## Ag1 Bi2 F8 K1 (P2_1/m, #11)
ML-r2SCAN meta-GGA results
E_form: -2.44 eV/atom

## Cs2 Ir2 Pt2 Si1 Zn3 (I-4m2, #119)
ML-r2SCAN meta-GGA results
predicted band gap: 0.00 eV

## Al2 Ge1 S1 (I-42d, #122), neutral sulfur vacancy (VS), in the sulfur-rich limit
ML-r2SCAN+rVV10 results
E_form: 4.31 eV

## Al27In8Te29Se36 glass (at.%)
ML-r2SCAN with HSE06's shift results
remark: a learned potential made the glass; this method failed a lab check
predicted Tauc band gap: 1.43 eV